Output of a DFT surrogate for real and hypothetical materials (not simulated directly).

ML-DFT (PBEsol) gives a La3AgZn8(10-14) slab in R3m a workfunction of 3.3 eV.
ML-r2SCAN meta-GGA gives amorphous N66B26C8 (mass density 3.114 g cm⁻³) (remark: a learned potential made the glass) an ε(0) of 8.